Estimated by a model fitted to DFT

Pm-3n Mo3Ge(100) on P6/mmm YCo5(10-10); ML-predicted r²SCAN+rVV10; work of separation 4.61 J/m^2
Li(110) (Im-3m) covered by Ti₂GaN(0001) (P6₃/mmc); ML-predicted r²SCAN+rVV10; work of separation 2.25 J/m^2
RbPrSe₂(0001) (R-3m) covered by AlTi₄N₃(0001) (P6₃/mmc); ML-predicted r²SCAN+rVV10 (remark: this method failed a lab check: work of separation); work of separation 0.55 J/m^2
CoSn(20-21) (P6/mmm) covered by ScPt(110) (Pm-3m); ML-predicted r²SCAN+rVV10; work of separation 2.39 J/m^2
OsAl₂(001) (I4/mmm) covered by TiH₂(112) (I4/mmm); ML-predicted r²SCAN+rVV10 (remark: this method failed a lab check: work of separation); work of separation 2.3 J/m^2
DyH₂(111) (Fm-3m) covered by InTe(111) (Fm-3m); ML-predicted r²SCAN+rVV10; work of separation 1.36 J/m^2
Nb₃B₄(001) (Immm) covered by TiB(101) (Pnma); ML-predicted r²SCAN+rVV10; work of separation 4.01 J/m^2
Ca(001) on TiC(110) (rock salt structure); ML-predicted r²SCAN+rVV10 (remark: this method has passed no lab check, and failed one on pairs that react); work of separation 2.75 J/m^2
Pnnm CuSe2(001) on Pmn21 Cu2CdSiS4(010); ML-predicted r²SCAN+rVV10 (remark: this method failed a lab check: work of separation); work of separation 0.62 J/m^2
Sc(0001) on top of ZnO(11−20); ML-predicted r²SCAN+rVV10 (remark: this method failed a lab check: a work of adhesion's change between two substrates); work of separation 3.77 J/m^2
CdSe(110) (F-43m) covered by FePt(101) (P4/mmm); ML-predicted r²SCAN+rVV10 (remark: this method failed a lab check: work of separation); work of separation 1.3 J/m^2
SrPd₂(100) (Fd-3m) covered by PdTe(10-10) (P6₃/mmc); ML-predicted r²SCAN+rVV10; work of separation 2.01 J/m^2